Rough figures, taken from calculations and perturbed at random.

The segregation energy with respect to a bulk site for the Al-on-Si defect in atomic layer 4 (site 4, next to 4 Si atoms) of the Si/amorphous Ti0.50Si0.50 junction, sample 9, according to approximate r²SCAN (Ansatz, on VASP's structure), is -0.86 eV.
Turning to P in a void on the film side of the a-Zr0.50Si0.50/Si interface (sample 2, site 2, coordinated by 3 Zr and 3 Si), the approximate r²SCAN (Ansatz, on VASP's structure, k points: 4) segregation energy with respect to a bulk site amounts to about -1.54 eV.
We report the approximate HSE06+SOC segregation energy with respect to a bulk site for Sn for Si in plane 3 (site 1, with 4 Si as neighbours) at a contact of amorphous Mo0.33Si0.67 on Si, sample 3 as about -0.15 eV.
Within approximate HSE06+SOC (Ansatz), the segregation energy with respect to a bulk site for the Si0.5Ge0.5/amorphous Ti0.33(Si,Ge)0.67 interface (sample 4) with As in place of Si at site 1 of layer 4 (neighboring atoms: 1 Ge and 3 Si) comes to about -0.59 eV.
We report the approximate r²SCAN (VASP, relaxed) segregation energy with respect to a bulk site for the B-on-Si defect in atomic layer 5 (site 1, next to 4 Si atoms) of the Si/amorphous Ti0.50Si0.50 junction, sample 14 as about -0.9 eV.
This section concerns an amorphous Ti0.50Si0.50 contact on Si (wide sample 3) with Se in place of the Si atom at site 6 in the film (adjacent to 7 Ti and 2 Si), whose segregation energy with respect to a bulk site in approximate HSE06 (VASP, unrelaxed) is about -1.29 eV.
For the segregation energy with respect to a bulk site of a-Ti0.50Si0.50/Si (wide contact sample 1, dopant: B_Si, plane 4, site 1, NN: 4 Si), approximate HSE06+SOC yields about -0.78 eV.
For B substituting for Si in atomic layer 1 of the interface between amorphous Ti0.50Si0.50 and Si (site 3, coordinated by 2 Ti and 3 Si, sample 15), we find the approximate r²SCAN (Ansatz, on VASP's structure) segregation energy with respect to a bulk site to be -0.55 eV.
The value we adopt for the approximate r²SCAN (VASP, relaxed) segregation energy with respect to a bulk site of the Se-doped a-Ti0.50Si0.50/Si contact (sample 10, dopant on Si site 3 in the film, coordination 4 Ti + 1 Si) is -2.16 eV.
With the approximate HSE06+SOC functional, the segregation energy with respect to a bulk site for the B-on-Si defect in atomic layer 5 (site 1, next to 4 Si atoms) of the Si/amorphous Ti0.50Si0.50 junction, sample 26 works out to about -0.9 eV.
